# Output of a DFT surrogate (not first-principles results)

[ML-r²SCAN+rVV10 with HSE06 band edges] monolayer HfS2 on Pb(110) (remark: this method failed a lab check): electron barrier = 0.24 eV
[ML-r2SCAN] tetragonal TiVCrAs (P4/nmm), (110) surface: work function = 4.10 eV
[ML-r²SCAN+rVV10] hexagonal Ti5AlBi3 (P63/mcm), neutral Bi vacancy, at the Bi-rich extreme: defect formation energy = 2.78 eV
[ML-r²SCAN+rVV10] monoclinic Cr2TiO8 (C2/c): mean electron mass = 2.8 m_e
[ML-r²SCAN+rVV10] cubic Rb2S (111)/cubic PbS (110) interface (remark: this method failed a lab check): work of separation = 0.38 J/m²
[ML-r²SCAN+rVV10] glassy Al0.57Mg0.23Zr0.2O0.55N0.62 (remark: a learned potential made the glass): density = 3.63 g/cm³
[ML-r2SCAN] glassy Co0.8H0.2 (mass density 1.839 g cm⁻³) (remark: a learned potential made the glass): static dielectric constant = 12.8
[ML-HSE06 + spin-orbit coupling] Zn0.1875Mg0.8125S0.5625Se0.4375–HgxZn1−xS (x = 0.375) heterointerface on a (001) GaAs substrate (remark: this method failed a lab check): hole barrier from the first layer into the second = -0.59 eV
[ML-r²SCAN and r²SCAN+rVV10] rhombohedral ordered K1.5Rb1.5NaBaBi2 (R-3m): static permittivity = 16.1
[ML-r²SCAN+U] WV2O6 (P-31m): predicted band gap = 0.53 eV
[ML-PBEsol + spin-orbit coupling] orthorhombic PtAg (Cmcm): phonon-limited resistivity at 300 K = 6.1 μΩ cm
[ML-r²SCAN+rVV10] amorphous Ca62Si38 oxide (remark: a learned potential made the glass): formation energy = -3.24 eV/atom
[ML-r2SCAN] monoclinic Li10PbGe2O10 (C2/m) (remark: without LO-TO splitting): top optical phonon = 786 cm-1
[ML-r²SCAN+rVV10 with HSE06 band edges] InSe (0001) [P63/mmc]/hexagonal MoSe2 (0001) interface: valence offset (film less substrate) = -0.32 eV
[ML-HSE06+D3] orthorhombic CsO2 (Immm): predicted band gap = 2.12 eV
[ML-r2SCAN] tetragonal ordered Mg0.25Zn0.75Se (I-42m): static permittivity = 8.7
[ML-HSE06] hexagonal Ba10Si3O12(SO4)3F2 (P-6): predicted band gap = 5.79 eV
[ML-r²SCAN with HSE06 band edges] rhombohedral MgCN2 (R-3m), Al atom occupying a Mg lattice site (remark: further charges may be stable): transition level above valence band (+1/0) = 3.61 eV
[ML-HSE06 + spin-orbit coupling] AlxGa1−xAs (x = 0.125)–InxGa1−xP (x = 0.3125) heterointerface on a (001) AlAs substrate (remark: this method failed a lab check): hole barrier from the first layer into the second = 0.32 eV
[ML-r²SCAN and HSE06] Rb2GeSe3 (C2/m): static permittivity = 6.9
[ML-r²SCAN+rVV10] La5AsSe4 (I4/mmm), (110) surface: surface energy = 0.78 J/m2
[ML-r2SCAN] orthorhombic SrO2 (Pna21), (100) surface, from the bulk band edges: ionization energy = 4.30 eV
[ML-r2SCAN] monoclinic Ga3Am(BO3)4 (C2): electronic permittivity = 3.58
[ML-BEEF-vdW, on RPBE's structures] K4Y9ThGeS12 (P-6m2), (20-21) surface: adsorption energy of O by BEEF-vdW = -2.39 eV